Machine-learning estimates, not calculations

Task: estimate the ML-predicted r²SCAN+rVV10 result for PdP2O6(210) (Pmna) covered by YGe3(010) (Cmcm) (remark: this method failed a lab check: work of separation).
Answer: work of separation (WoS) 3.29 J m⁻²

Q: What does ML-predicted r²SCAN+rVV10 give for TbTe(100) (Fm-3m) covered by CoPt(001) (P4/mmm)?
A: The work of separation (WoS) is 2.73 J m⁻².

Q: What does ML-predicted r²SCAN+rVV10 give for La2Zr2O7(110) (Fd-3m) covered by Cu2SnS3(010) (Cc)?
A: The work of separation (WoS) is 0.96 J m⁻².

Q: What does ML-predicted r²SCAN+rVV10 give for R-3m RbYS2(10-14) on Pnma LaLuO3(111)?
A: The work of separation (WoS) is 1.04 J m⁻².

Q: What does ML-predicted r²SCAN+rVV10 give for a Mg(0001)/ZnO(10−10) stack (remark: this method failed a lab check: a work of adhesion's change between two substrates)?
A: The interfacial cleavage energy is 1.35 J m⁻².

Q: What does ML-predicted r²SCAN+rVV10 give for InBr(010) (Cmcm) covered by IrSi(101) (Pnma) (remark: this method failed a lab check: work of separation)?
A: The work of separation (WoS) is 0.9 J m⁻².

Task: estimate the ML-predicted r²SCAN+rVV10 result for Sm2O2Te(101) (I4/mmm) covered by NbSe2(0001) (P63/mmc) (remark: this method failed a lab check: work of separation).
Answer: work of separation (WoS) 0.79 J m⁻²

Task: estimate the ML-predicted r²SCAN+rVV10 result for R-3m B13C2(01-12) on Cmcm InVO4(011) (remark: this method failed a lab check: work of separation).
Answer: work of separation (WoS) 2.74 J m⁻²

Task: estimate the ML-predicted r²SCAN+rVV10 result for HfB12(110) (Fm-3m) covered by Nb3Sn(110) (Pm-3n).
Answer: work of separation (WoS) 5.89 J m⁻²

Task: estimate the ML-predicted r²SCAN+rVV10 result for PdCoO2(0001) (R-3m) covered by YH2(110) (Fm-3m).
Answer: work of separation (WoS) 4.42 J m⁻²

Task: estimate the ML-predicted r²SCAN+rVV10 result for HfS2(0001) (P-3m1) covered by Ti2AlN(0001) (P63/mmc) (remark: this method failed a lab check: work of separation).
Answer: work of separation (WoS) 2.35 J m⁻²

Task: estimate the ML-predicted r²SCAN+rVV10 result for I4/mcm Cr5B3(101) on Fm-3m Co2MnGa(100).
Answer: work of separation (WoS) 5.65 J m⁻²

Q: What does ML-predicted r²SCAN+rVV10 give for Pm-3m HoMg(100) on P-4m2 Ga2AsP(001) [zincblende (100)] (remark: this method failed a lab check: work of separation)?
A: The work of separation (WoS) is 2.87 J m⁻².

Q: What does ML-predicted r²SCAN+rVV10 give for a Pd(111)/Ta-ended Ta2N(10−11) stack (remark: this method has passed no lab check, and failed one on pairs that react)?
A: The interfacial cleavage energy is 5.17 J m⁻².

Q: What does ML-predicted r²SCAN+rVV10 give for HfTe2(0001) (P-3m1) covered by LaH2(111) (Fm-3m)?
A: The work of separation (WoS) is 1.53 J m⁻².

Q: What does ML-predicted r²SCAN+rVV10 give for RuGa2(001) (Fddd) covered by LaMg(111) (Pm-3m) (remark: this method failed a lab check: work of separation)?
A: The work of separation (WoS) is 2.59 J m⁻².